formula & space group & case & functional & remark & result \\
\hline
Ba$_{2}$Cl$_{3}$F$_{13}$ & P1, no. 1 & - & ML-r²SCAN & without LO-TO splitting & maximum zone-center phonon frequency (no LO-TO splitting) 660 1/cm \\
K$_{2}$RaNb$_{2}$O$_{7}$ & I4/mmm, no. 139 & - & ML-r²SCANh & without LO-TO splitting & maximum zone-center phonon frequency (no LO-TO splitting) 731 1/cm \\
Hf$_{10}$TaZn$_{2}$CrB$_{20}$ & P3, no. 143 & - & ML-PBEsol & - & heat of formation -0.9 eV/atom \\
Pu$_{2}$Mg$_{4}$SbN$_{7}$ & P1, no. 1 & - & ML-r²SCAN & - & estimated band gap E$_{g}$ 0.6 eV \\
HfSiS/BiOCl monolayer contact & - & - & ML-r²SCAN+rVV10 & - & energy per unit area to separate the interface into unrelaxed slabs 0.2 J/m2 \\
Y2Ti3V5O20 & P21/m & - & ML-r²SCAN & - & B$_{0}$ 132 GPa \\
Zr4C3Br2 & P-3m1 & (10-13) surface & ML-BEEF-vdW, on RPBE's structures & - & E$_{ads}$ of CO (BEEF-vdW) -0.9 eV \\
GaCr$_{2}$VO$_{6}$ & R3, no. 146 & - & ML-r²SCAN+U & - & CBM effective mass 10 m_e \\
GaCdCl$_{4}$ & Pnna, no. 52 & - & ML-r²SCAN and r²SCAN+rVV10 & - & low-frequency dielectric constant 8 \\
(0001) Ce$_{2}$N$_{2}$Se surface & P$\bar{3}$m1, no. 164 & - & ML-r²SCAN+rVV10 & - & γ$_{surf}$ 1.1 J/m2 \\
interface of NaTa$_{0.25}$Sb$_{0.75}$O$_{3}$ with CaZr$_{0.75}$Sn$_{0.25}$O$_{3}$, (001) orientation, at the in-plane lattice constant of KTa$_{0.5}$Nb$_{0.5}$O$_{3}$ & - & - & an ML model of a dielectric-dependent hybrid with spin–orbit coupling & this method failed a lab check & valence band discontinuity ΔE$_{v}$ (positive if higher in NaTa$_{0.25}$Sb$_{0.75}$O$_{3}$) 0.0 eV \\
(10$\bar{1}$0) Cs$_{2}$IrF$_{6}$ surface & P$\bar{3}$m1, no. 164 & from the bulk band edges & ML-HSE06 & - & ionisation energy 6.0 eV \\